Se on Ca's site in LiCa2YCu2SiSe7 (space group P2/m) was studied in ML-HSE06 hybrid DFT (remark: further charges may be stable), where its donor level (+/0) above E_v equals 0.3 eV.

Within ML-DD-RSH-CAM, the In(Be) defect in ZnBeGe2N4 (space group I-4) (remark: further charges may be stable) is found to have a donor level (+/0) above E_v of 4.2 eV.

Cl on S's site in As2S3 (space group P-1) was studied in ML-HSE06 hybrid DFT (remark: further charges may be stable), where its donor level (+/0) above E_v equals 1.1 eV.

Within ML-DD-RSH-CAM, the V(Si) defect in full-Heusler Fe2ZrSi (remark: further charges may be stable) is found to have a donor level (+/0) above E_v of 0.6 eV.

Within ML-r2SCAN with HSE06 band edges, the H(i) defect in Nb2NiRuSn2 (space group I-42d) (remark: further charges may be stable) is found to have a donor level (+/0) above E_v of 0.6 eV.

Within ML-r2SCAN with HSE06 band edges, the Co(K) defect in K3AuO2 (space group R-3c) (remark: further charges may be stable) is found to have a donor level (+/0) above E_v of 1.7 eV.

The In(Ag) defect in Ag2LaInO4 (space group P-3m1) was studied in ML-r2SCAN with HSE06 band edges (remark: further charges may be stable), where its donor level (+/0) above E_v equals 1.5 eV.

Within ML-HSE06 hybrid DFT, the Cl(O) defect in Y3BiO3 (space group C2/m) (remark: further charges may be stable) is found to have a donor level (+/0) above E_v of 0.2 eV.

Within ML-r2SCAN with HSE06 band edges, Se vacancy in SnTiSe4 (space group P2/c) (remark: further charges may be stable) is found to have a donor level (+/0) above E_v of 0.5 eV.

The N(O) defect in Sm2Zn(SO4)2(TeO3)2 (space group P-1) was studied in ML-r2SCAN with HSE06 band edges (remark: further charges may be stable; 4f levels left out), where its donor level (+/0) above E_v equals 1.2 eV.

Within ML-HSE06 hybrid DFT, the S(O) defect in ordered Mg0.5Zn0.5O (space group P3m1) (remark: further charges may be stable) is found to have a donor level (+/0) above E_v of 0.5 eV.

Within ML-r2SCAN+rVV10 with HSE06 band edges, interstitial F in ZnIn2F4 (space group P21/m) (remark: further charges may be stable) is found to have a donor level (+/0) above E_v of 0.4 eV.